Surrogate-model predictions

Task: estimate the ML-estimated r2SCAN+rVV10 result for Ce(001) on MgO(001) (rock salt structure) (remark: this method failed a lab check: a work of adhesion's change between two substrates).
Answer: work of separation 0.77 J/m^2

Task: estimate the ML-estimated r2SCAN+rVV10 result for the PrNbO4(22-1)/CdCl2(0001) interface.
Answer: work of separation 0.44 J/m^2

Task: estimate the ML-estimated r2SCAN+rVV10 result for N-terminated Ti3AlN(111) (antiperovskite structure) covered by Ag(001) (remark: this method has passed no lab check, and failed one on pairs that react).
Answer: work of separation 1.91 J/m^2

Task: estimate the ML-estimated r2SCAN+rVV10 result for the DyH2(111)/ZrTe(10-10) interface.
Answer: work of separation 1.1 J/m^2

Q: What does ML-estimated r2SCAN+rVV10 give for the PdCu3(111)/MgV2O6(10-1) interface (remark: this method failed a lab check: work of separation)?
A: The work of separation is 1.02 J/m^2.

Q: What does ML-estimated r2SCAN+rVV10 give for the Er(0001)/FeNi(100) interface?
A: The work of separation is 3.9 J/m^2.

Task: estimate the ML-estimated r2SCAN+rVV10 result for Fd-3m LaPt2(111) on R-3m Sb2Te3(0001) (remark: this method failed a lab check: work of separation).
Answer: work of separation 1.55 J/m^2

Q: What does ML-estimated r2SCAN+rVV10 give for Fd-3m LaNi2(100) on Fm-3m Rb2TeCl6(100) (remark: this method failed a lab check: work of separation)?
A: The work of separation is 2.55 J/m^2.

Task: estimate the ML-estimated r2SCAN+rVV10 result for the Co2MnGe(100)/TiIr3(110) interface.
Answer: work of separation 5.47 J/m^2

Q: What does ML-estimated r2SCAN+rVV10 give for In2O3(0001) (corundum structure) covered by AgMg(110) (remark: this method failed a lab check: a work of adhesion's change between two substrates)?
A: The work of separation is 2.42 J/m^2.

Q: What does ML-estimated r2SCAN+rVV10 give for CaO(110) (rock salt structure) covered by Rh(001) (remark: this method failed a lab check: a work of adhesion's change between two substrates)?
A: The work of separation is 1.77 J/m^2.

Task: estimate the ML-estimated r2SCAN+rVV10 result for the Nb2GaC(10-10)/HfW2(110) interface.
Answer: work of separation 3.69 J/m^2